Formula & Symmetry & Case & Functional & Remark & Result \\
\hline
HgTaS$_{2}$ & R$\bar{3}$m & (20$\bar{2}$5) surface plane & ML-r2SCAN+rVV10 & - & surface energy 0.4 J/m2 \\
Ti4MnC3 & P63/mmc & (10-10) surface & ML-r2SCAN meta-GGA & - & surface energy 2.1 J/m2 \\
VCoMg3Si & C2 & - & ML-r2SCAN meta-GGA & - & shear modulus 45 GPa \\
Ca$_{2}$Nb$_{5}$NiB$_{4}$ & P$\bar{6}$m2 & - & ML-r2SCAN meta-GGA & without LO-TO splitting & top optical phonon 608 cm-1 \\
amorphous Y90Hf7Sr3 oxide & - & - & ML-r2SCAN+rVV10 & a learned potential made the glass & density 5.4 g/cm³ \\
Ti$_{3}$MgZn$_{6}$ & P2$_{1}$/m & (31$\bar{1}$) surface plane & ML-r2SCAN meta-GGA & - & work function 4.2 eV \\
NaCoTiO$_{4}$ & Pmmn & (010) surface plane, from the bulk band edges & ML-HSE06 hybrid DFT & - & ionization energy 4.4 eV \\
RuAl(110) on BaWO4(001) (scheelite structure) & - & - & ML-r2SCAN+rVV10 with HSE06 band edges & - & electron barrier 2.0 eV \\
a-Ta$_{2}$O$_{5}$-Y$_{2}$O$_{3}$-SiO$_{2}$ (molar ratio 37.9:23.4:38.7) & - & - & ML-r2SCAN+rVV10 & a learned potential made the glass & formation energy -3.3 eV/atom \\
cubic C(110) with a fcc Rh(110) overlayer, lattice match 3 & - & - & ML-r2SCAN+rVV10 with HSE06 band edges & this method failed a lab check & electron barrier 4.2 eV \\
C$_{7}$H$_{12}$AlGeCl$_{6}$N$_{2}$ & P2$_{1}$ & - & ML-r2SCAN+rVV10 & - & mean electron mass 12 m_e \\
Ba2YGaSb2As3 & Cm & - & ML-r2SCAN+rVV10 & - & energy of formation -1.0 eV/atom \\